Surrogate-model predictions for materials that may not exist.

crystal, space group, system, functional, CBM effective mass [m_0]
FrAgFe2Cl8, C2/m, -, ML-r2SCAN+U+rVV10, 30
HfTi2Pt4Sb4, I-42m, -, ML-DFT-r2SCAN, 0.9
Ba3Co2H12, P63mc, -, ML-DFT-r2SCAN, 2.0
Ca2CoAsO6, P21/m, -, ML-r2SCAN+U, 13
ordered Ba0.5Sr0.5Nb2P2O11, C2/c, -, ML-DFT-r2SCAN, 4
Ba7Al6HfO18, R-3, carriers: electrons, ML-HSE06 with spin-orbit coupling where it matters, 0.5
IrNb3(AsO4)6, P-6m2, -, ML-DFT-r2SCAN, 5
K5CuP2, P63/m, -, ML-r2SCAN+rVV10, 0.3
Lu(TeO3)F, P21/m, -, ML-DFT-r2SCAN, 1.3
CsCaInBr6, P312, -, ML-r2SCAN+rVV10, 0.9
AgNbV2O8, Pnma, -, ML-DFT-r2SCAN, 2.6
K4AlNiH9, P312, -, ML-DFT-r2SCAN, 0.9
Nb2Al3V3AsO18, P212121, -, ML-r2SCAN+U, 12
C8H14Ge2O7Mg2, P2/c, -, ML-r2SCAN+rVV10, 1.6
Y7Mn8SbTe8O48, P-1, -, ML-r2SCAN+U, 5
Ac3FeAl2O9, C2/m, -, ML-r2SCAN+U, 11
CaAg2SnGeSeS4, P-42m, -, ML-DFT-r2SCAN, 0.3
strontium thioaluminate, I-4, -, ML-DFT-r2SCAN, 0.6
Na2CaLa6PuO13, Pn-3m, -, ML-DFT-r2SCAN, 12
LaTmO2(SiN2), P-1, -, ML-DFT-r2SCAN, 1.7
FePO3, C2/m, -, ML-r2SCAN+rVV10, 11
V5O4(AsO4)2, Immm, -, ML-r2SCAN+U, 5
Rb3YPu2O6, I-4m2, -, ML-r2SCAN+rVV10, 2.2
Sc6Cd4Te12Se, P21/c, -, ML-DFT-r2SCAN, 1.0